{"compound": "NiV₇", "space_group": "P4/mmm, #123", "method": "ML-DFT (r2SCAN)", "bulk modulus B [GPa]": 195}
{"compound": "V6NiAu", "space_group": "P1", "method": "ML-DFT (r2SCAN)", "bulk modulus B [GPa]": 169}
{"compound": "Ti₈Rb₃Cs₉H₃₆", "space_group": "R3m, #160", "method": "ML-r²SCAN+rVV10", "bulk modulus B [GPa]": 25}
{"compound": "PdHfSb₂", "space_group": "P4/nmm, #129", "method": "ML-DFT (r2SCAN)", "bulk modulus B [GPa]": 108}